At the ML-r2SCAN+rVV10 level, Tl2In3Cl5 (C2/m) shows a hole mass of 0.47 m_e.